amorphous Ta58Hf19Si17Mo6 oxide / ML-r2SCAN+rVV10 (remark: a learned potential made the glass) / formation energy: -3.09 eV/atom
Ni-Si amorphous alloy (21 at.% Si, balance Ni) / ML-r2SCAN meta-GGA (remark: a learned potential made the glass) / formation energy: -0.25 eV/atom
amorphous aluminum hafnium tin oxide (Al0.68Hf0.25Sn0.07O1.66) / ML-r2SCAN+rVV10 (remark: a learned potential made the glass) / formation energy: -3.23 eV/atom
Co-Zr-Y amorphous alloy (7 at.% Zr and 3 at.% Y, balance Co) / ML-r2SCAN meta-GGA (remark: a learned potential made the glass) / formation energy: 0.03 eV/atom
amorphous titanium zirconium bismuth oxide (Ti0.57Zr0.25Bi0.18O1.91) / ML-r2SCAN+rVV10 (remark: a learned potential made the glass) / formation energy: -3.11 eV/atom
amorphous hafnium aluminum tantalum oxide (Hf0.41Al0.31Ta0.28O1.985) / ML-r2SCAN+rVV10 (remark: a learned potential made the glass) / formation energy: -3.37 eV/atom
a-Ta24.7Al3.8Hf3.1Si2.7O39.5N26.3 / ML-r2SCAN+rVV10 (remark: a learned potential made the glass) / formation energy: -2.33 eV/atom
amorphous Zr59N29Ta9Ni3 / ML-r2SCAN meta-GGA (remark: a learned potential made the glass) / formation energy: -0.90 eV/atom
a-Co-B-C (37 at.% B and 13 at.% C, balance Co) / ML-r2SCAN meta-GGA (remark: a learned potential made the glass) / formation energy: 0.09 eV/atom
a-Si25.3Y8.4B6.4O34.1N25.8 / ML-r2SCAN+rVV10 (remark: a learned potential made the glass) / formation energy: -2.23 eV/atom
a-(Hf0.62Ti0.38)O2 / ML-r2SCAN+rVV10 (remark: a learned potential made the glass) / formation energy: -3.58 eV/atom
amorphous zirconium lanthanum strontium aluminum oxide (Zr0.51La0.27Sr0.12Al0.1O1.695) / ML-r2SCAN+rVV10 (remark: a learned potential made the glass) / formation energy: -3.63 eV/atom
Mo-Ni-Co amorphous alloy (20 at.% Ni and 15 at.% Co, balance Mo) / ML-r2SCAN meta-GGA (remark: a learned potential made the glass) / formation energy: 0.25 eV/atom
a-Sb-Te-Se-As (30 at.% Te, 25 at.% Se and 11 at.% As, balance Sb) / ML-r2SCAN+rVV10 (remark: a learned potential made the glass) / formation energy: -0.06 eV/atom
Fe-Ti-B amorphous alloy (39 at.% Ti and 7 at.% B, balance Fe) / ML-r2SCAN meta-GGA (remark: a learned potential made the glass) / formation energy: -0.02 eV/atom
amorphous silicon yttrium lead oxide (Si0.4Y0.37Pb0.23O1.585) / ML-r2SCAN+rVV10 (remark: a learned potential made the glass) / formation energy: -3.06 eV/atom
amorphous Si79Mo21 oxynitride with 55% N / ML-r2SCAN+rVV10 (remark: a learned potential made the glass) / formation energy: -1.74 eV/atom
amorphous Ge34H38Si28 at 1.552 g/cm³ / ML-r2SCAN+rVV10 (remark: a learned potential made the glass) / formation energy: 0.17 eV/atom
amorphous Ta48Te30Sb22 oxide / ML-r2SCAN+rVV10 (remark: a learned potential made the glass) / formation energy: -2.18 eV/atom
amorphous Si58Zr42 oxynitride with 48% N / ML-r2SCAN+rVV10 (remark: a learned potential made the glass) / formation energy: -2.26 eV/atom
a-S-Ge-Te (24 at.% Ge and 16 at.% Te, balance S) / ML-r2SCAN+rVV10 (remark: a learned potential made the glass) / formation energy: -0.17 eV/atom
Hf-B-Al amorphous alloy (28 at.% B and 6 at.% Al, balance Hf) / ML-r2SCAN meta-GGA (remark: a learned potential made the glass) / formation energy: -0.24 eV/atom
a-Se-Te-In (8 at.% Te and 4 at.% In, balance Se) / ML-r2SCAN+rVV10 (remark: a learned potential made the glass) / formation energy: 0.05 eV/atom
amorphous Si17As19Te37Ga27 / ML-r2SCAN+rVV10 (remark: a learned potential made the glass) / formation energy: -0.13 eV/atom